Learned estimates of DFT results for known or invented materials (not simulated directly).

compound	symmetry	case	functional	remark	result
LaOS(110)/MgS(100) interface	-	-	ML-r²SCAN+rVV10	this method failed a lab check	work of separation 0.54 J/m^2
crystalline HfIrN2 gate electrode on a-ZrO2	-	-	ML-r2SCAN meta-GGA	a learned potential made the glass	unrelaxed W_sep 2.05 J/m^2
fcc copper	-	dilute Hf impurity	ML-r2SCAN meta-GGA	-	enthalpy of dissolution of the solute from its elemental form 0.60 eV
Ta0.47Mg0.24Hf0.18Zr0.11O1.99 glass	-	-	ML-r²SCAN+rVV10	a learned potential made the glass	volumetric mass density 7.26 g/cm^3
K0.65Nb0.35O1.2 glass	-	-	ML-r²SCAN+rVV10	a learned potential made the glass	ΔE_f -2.50 eV atom⁻¹
Tl2ZnGeS4	#121	-	ML-r²SCAN+rVV10	-	m_e* 0.40 m₀
copper cadmium germanium selenide (Cu2CdGeSe4)	#31	substitutional La impurity at the Cu site (LaCu), optimal growth conditions for forming the defect	ML-r²SCAN with HSE06 band edges	further charges may be stable	formation energy ΔE_f with the Fermi level at the center of the bandgap 2.57 eV
amorphous C64Al36 oxynitride with 74% N	-	-	ML-r2SCAN meta-GGA	a learned potential made the glass	static relative permittivity ε_r 9.5
Ca3Au4(LuF4)2F24	#143	-	ML-HSE06 hybrid DFT	-	estimated band gap 4.12 eV
Y15Ga15Fe2Ir3	#63	-	ML-r2SCAN meta-GGA	-	plasma energy 1.68 eV
Ir(100)/MgSe(100) interface, lattice match 2	-	-	ML-r²SCAN+rVV10	this method failed a lab check	work of separation 1.87 J/m^2
AuInBi	R-3m	(0001) surface	ML-r2SCAN meta-GGA	-	electron work function 4.05 eV
V2Fe3Bi2Te13	#12	-	ML-HSE06 hybrid DFT	-	estimated band gap 0.00 eV
TiNiGa on InGaAs2(001)	-	-	ML-r²SCAN with HSE06 band edges	this method failed a lab check	barrier height Φ_Bn -0.13 eV
Rb2SiHgGeTe4Se2	#13	(110) slab	ML-r2SCAN meta-GGA	-	surface formation energy 0.14 J/m^2
Te0.48Sb0.27As0.25 glass	-	-	ML-r²SCAN+D3	a learned potential made the glass	estimated energy gap excluding band tails 0.97 eV
Li2La4Ti2Al5Pd3	P-6m2	-	ML-r2SCAN meta-GGA	-	ΔH_f -0.52 eV atom⁻¹
CoSi2(111)/monolayer arsenene junction	-	-	ML-r²SCAN+rVV10 with HSE06 band edges	this method failed a lab check	barrier height Φ_Bn 0.83 eV
silicon disulfide (SiS2)	#122	neutral S vacancy (VS), S-rich limit	ML-r²SCANh	-	energy of formation 2.76 eV
rubidium tetrafluoromanganate(II) (Rb2MnF4)	#64	-	ML-HSE06 hybrid DFT	-	estimated band gap 4.93 eV
Pd6Cu5In	#65	-	ML-r2SCAN meta-GGA	-	plasma energy 5.59 eV
Y3Co2Ga3O12	#162	-	ML-r2SCAN meta-GGA	-	modulus of rigidity (G) 92 GPa
Sr3Ge6Te2PtS9	#139	(110) slab	ML-r2SCAN meta-GGA	-	ionisation energy 4.71 eV
NaAsP2O7	#1	(010) slab	ML-r2SCAN meta-GGA	-	surface formation energy 0.38 J/m^2